Calculated results with some random noise added

{"formula": "Si (elemental silicon)", "case": "Sb–vacancy pair moving on the Si sublattice, 1+ charge state", "xc": "approximate hybrid DFT (HSE06)", "migration barrier in all three dimensions [eV]": 0.34}
{"formula": "monoclinic ordered Hf0.5Zr0.5O2", "sg": "Pc, no. 7", "case": "substitutional W impurity at the Hf site next to interstitial O (W(Hf)–O(i)), ordered alloy structure", "xc": "approximate hybrid DFT (HSE06)", "(0/-) thermodynamic transition level above the valence band edge [eV]": 3.85}
{"formula": "cubic Cu2O (red copper oxide)", "sg": "Pn-3m, no. 224", "case": "substitutional Mg impurity at the Cu site next to an interstitial H atom (Mg(Cu)–H(i))", "xc": "approximate hybrid DFT (HSE06)", "remark": "the host may rearrange around Mg_Cu–H_i(0)", "Eb (EF = Ev + Eg/2, energy released on pairing) [eV]": 1.07}
{"formula": "monoclinic zirconium(IV) oxide", "case": "substitutional Ti impurity at the Zr site next to an interstitial F atom (Ti(Zr)–F(i))", "xc": "approximate hybrid DFT (HSE06)", "remark": "Ti_Zr–F_i(+1) can rearrange into a lower defect; Ti_Zr–F_i(+1) is lower with its parts further apart; the host may rearrange around Ti_Zr–F_i(+1); a lower state of Ti_Zr–F_i(+1) may be missing; Ti_Zr–F_i can rearrange into a lower defect; the host may rearrange around Ti_Zr(+2); F_i(+1) can rearrange into a lower defect; F_i can rearrange into a lower defect", "Eb (Fermi level at the host's own trapped hole's level, energy released on pairing) [eV]": -0.23}
{"formula": "wurtzite AlN", "sg": "P63mc", "case": "Hf on Al's site next to S on N's site", "xc": "approximate hybrid DFT (HSE06)", "remark": "at or just beyond a band edge in HSE06", "(0/-) thermodynamic transition level above the valence band edge [eV]": 5.16}
{"formula": "sinoite (disilicon dinitride oxide)", "case": "substitutional Al impurity at the Si site next to a substitutional Al impurity at the Si site (Al(Si)–Al(Si))", "xc": "approximate hybrid DFT (HSE06)", "Eb (neutral pair from neutral constituents, energy released on pairing) [eV]": -0.07}
{"formula": "m-hafnium(IV) oxide", "case": "substitutional La impurity at the Hf site next to a substitutional S impurity at the O site (La(Hf)–S(O))", "xc": "approximate hybrid DFT (HSE06)", "remark": "a level of La_Hf–S_O may be missing", "(+/-) thermodynamic transition level above the valence band edge [eV]": 2.56}
{"formula": "Au", "sg": "Fm-3m", "case": "Re migration by the vacancy mechanism, fcc, on Au's site, paired with a vacancy of Au", "xc": "approximate DFT (r2SCAN)", "migration barrier in all three dimensions [eV]": 0.92}
{"formula": "SiC", "sg": "P63mc", "case": "Mn migration by the interstitial mechanism, 4H, charge +2, unpaired electrons: 5", "xc": "approximate DFT (r2SCAN)", "energy barrier for migration within the (0 0 1) plane [eV]": 2.71}
{"formula": "corundum (aluminum(III) oxide)", "case": "oxygen divacancy (V(O)–V(O))", "xc": "approximate hybrid DFT (HSE06)", "Eb ((V(O)–V(O))[0] from V(O)[0] + V(O)[0], energy released on pairing) [eV]": 0.61}
{"formula": "ZnTe (zinc telluride)", "case": "migration of the Cu interstitial, 1+ charge state", "xc": "approximate DFT (r2SCAN)", "migration barrier in all three dimensions [eV]": 0.46}
{"formula": "low quartz (silicon(IV) oxide)", "case": "substitutional Sn impurity at the Si site next to an interstitial F atom (Sn(Si)–F(i))", "xc": "approximate hybrid DFT (HSE06)", "remark": "Sn_Si–F_i can rearrange into a lower defect; F_i can rearrange into a lower defect", "Eb ((Sn(Si)–F(i))[-] from Sn(Si)[0] + F(i)[-], energy released on pairing) [eV]": 0.82}